Machine-learning estimates, not calculations

V<sub>3</sub>Ge (111)/potassium phosphide (0001) stack by ML-r2SCAN+rVV10 (remark: this method failed a lab check: work of separation) → ideal work of separation 0.94 J/m²
trigonal germanium dioxide (01-11)/barium sulfide (100) stack by ML-r2SCAN+rVV10 → ideal work of separation 1.31 J/m²
I41/amd HfSiO4(100) on R-3m SrUO4(01-12) by ML-r2SCAN+rVV10 → ideal work of separation 1 J/m²
Fm-3m YSb(100) on Pnna GeAsSe(001) by ML-r2SCAN+rVV10 (remark: this method failed a lab check: work of separation) → ideal work of separation 0.37 J/m²
calcium oxide (110) (rock salt structure) with a cerium (001) overlayer by ML-r2SCAN+rVV10 (remark: this method failed a lab check: a work of adhesion's change between two substrates) → ideal work of separation 1.67 J/m²
Pnnm OsAs2(101) on I-42m Cu2ZnSiTe4(001) by ML-r2SCAN+rVV10 → ideal work of separation 1.11 J/m²
Pm-3m CuAu3(111) on Fmmm Rb2P3(001) by ML-r2SCAN+rVV10 (remark: this method failed a lab check: work of separation) → ideal work of separation 0.61 J/m²
vanadium diboride (10-11)/lanthanum oxysulfide (01-11) stack by ML-r2SCAN+rVV10 (remark: this method failed a lab check: work of separation) → ideal work of separation 1.06 J/m²